Machine-learning estimates

Calculations on Re(0001) on an anti-anatase-structured Mo₂N(101) substrate with ML-r2SCAN+rVV10 (remark: this method failed a lab check) yield a Young contact angle θY of 69 degrees.
Calculations on Pb(001) on a ThH2-structured Pt₂Si(100) substrate with ML-r2SCAN+rVV10 (remark: this method failed a lab check) yield a Young contact angle θY of 0 degrees.
With ML-r2SCAN+rVV10, we obtain for CuZn(110) on a delafossite-structured CuAlO₂(01−12) substrate (remark: this method failed a lab check) a Young contact angle θY of 114 degrees.
With ML-r2SCAN+rVV10, we obtain for Cu(001) on a scheelite-structured SrMoO₄(112) substrate (remark: this method failed a lab check) a Young contact angle θY of 128 degrees.